Learned estimates of DFT results for materials that may not exist

With ML-r2SCAN, we obtain for Cs3F26P3Zn4 [Imma, #74] an εs of 5.84.
Calculations on chromium incorporated on the zinc sublattice (Cr(Zn)) in strontium calcium zinc phosphide (SrCaZnP2) [Cmc21, #36] (growth conditions giving the lowest defect formation energy) with ML-r2SCAN with HSE06 band edges (remark: further charges may be stable) yield a midgap formation energy of 0.47 eV.
Calculations on Ba3Ca6Li2S12Zr [C2/m, #12] with ML-r2SCAN yield an ion-clamped dielectric constant (r²SCAN) of 4.83.
With ML-r2SCAN+rVV10 with HSE06 band edges, we obtain for nitrogen incorporated on the tellurium sublattice (N(Te)) in ordered Mg0.75Cd0.25Te [P-43m, #215] (growth conditions giving the lowest defect formation energy) (remark: further charges may be stable) a midgap formation energy of 1.78 eV.
Calculations on H13CN3O8 [P1, #1] with ML-r2SCAN+rVV10 yield an electron effective mass of 6.8 mₑ.
With ML-r2SCAN with HSE06 band edges, we obtain for lithium in an interstitial position (Li(i)) in silicon carbide [P3m1, #156] (remark: further charges may be stable) a charge-state transition level (+1/0) referenced to the VBM of 2.70 eV.
Calculations on BaHf0.75Ti0.25O3/CaHfO3 on Ba0.5Pb0.5Hf0.25Sn0.75O3(001) with an ML model of a dielectric-dependent hybrid + SOC (remark: this method failed a lab check) yield a band offset CBM(CaHfO3) − CBM(BaHf0.75Ti0.25O3) of 1.85 eV.
Calculations on SnO2–ZnO–ZrO2 glass (45 mol% SnO2, 34 mol% ZnO, 21 mol% ZrO2) with ML-r2SCAN+rVV10 (remark: a learned potential made the glass) yield a formation energy E_f of -2.15 eV atom⁻¹.
With ML-HSE06 + SOC, we obtain for Hg0.5625Zn0.4375S0.3125Te0.6875/ZnTe on ZnTe(001) (remark: this method failed a lab check) a band offset VBM(Hg0.5625Zn0.4375S0.3125Te0.6875) − VBM(ZnTe) of 0.07 eV.
Calculations on Ti5TaAlSnO [Pmn21] with ML-PBEsol yield a modulus of elasticity in shear of 60 GPa.
With ML-r2SCAN, we obtain for ZrO2–TeO2–Ta2O5 glass (55.9 mol% ZrO2, 36.6 mol% TeO2, 7.5 mol% Ta2O5) (remark: a learned potential made the glass) an ε(0) of 19.6.
With ML-r2SCAN with HSE06 band edges, we obtain for HfRu deposited on ZnO (0001) (remark: this method failed a lab check) a barrier height ΦBn of -0.66 eV.
Calculations on Ca (001) on top of B-terminated Mo2B (001) with ML-r2SCAN+rVV10 (remark: this method failed a lab check) yield a work of separation (WoS) of 2.18 J/m2.
Calculations on NbGe2 deposited on BP (001) with ML-r2SCAN yield an energy per unit interface area of 1.59 J/m2.
With ML-r2SCAN+rVV10, we obtain for Cs2H2Te [C2/c] an electron effective mass of 0.66 mₑ.
With ML-HSE06, we obtain for CF12Fr2SiTl2 [P-1, #2] a predicted band-gap energy of 5.88 eV.
With ML-r2SCAN, we obtain for Sb3SeV2 [Cm, #8] a formation enthalpy of -0.30 eV atom⁻¹.
With ML-RPBE, we obtain for the (100) surface of Ni5Ru2 [C2/c] a RPBE-calculated hydrogen adsorption energy ΔE_H* of -0.49 eV.
With ML-r2SCAN+rVV10, we obtain for H24N2O20 [P-1, #2] a modulus of elasticity in shear of 8.5 GPa.
With ML-r2SCAN, we obtain for the neutral sulfur vacancy (V(S)) in Cu4FeGe2S7 [C2, #5] (S-rich conditions) a formation energy E_f of 2.20 eV.
Calculations on the MgSSe (Se fraction 0.4375)/AlAsSb (Sb fraction 0.5) interface grown on InP(001) with ML-HSE06 + SOC (remark: this method failed a lab check) yield a band offset CBM(AlAs0.5Sb0.5) − CBM(MgS0.5625Se0.4375) of 0.04 eV.
Calculations on KZnScS3 [Cmcm] with ML-r2SCAN yield an electron effective mass of 1.13 mₑ.
Calculations on FHoO3Se [P21/c, #14] with ML-r2SCAN yield a hole mass of 3.16 mₑ.
Calculations on the InGaAs (In fraction 0.9375)/In0.1875Al0.3125Ga0.5As interface grown on GaAs(001) with ML-HSE06 + SOC (remark: this method failed a lab check) yield a band offset VBM(In0.9375Ga0.0625As) − VBM(In0.1875Al0.3125Ga0.5As) of 0.41 eV.